# Neural-network predictions for materials that may not exist (not first-principles results)

Calculations on Zr3Sc4Ti9Ge4 in P21/m with ML-r2SCAN+rVV10 yield a Drude plasma energy ħΩ_p of 1.47 eV.